These calculated values have been blurred a little, so none is exact

monoclinic HfO2, Ca_Hf-N_O pair by approximate HSE06 (remark: the host may rearrange around Ca_Hf–N_O(+5); Ca_Hf–N_O(+5) may not be converged; the host may rearrange around Ca_Hf(0); N_O(+5) may not be converged) => binding energy (positive if they attract) (Ca_Hf(0) + N_O(+5) → Ca_Hf–N_O(+5)) 1.3 eV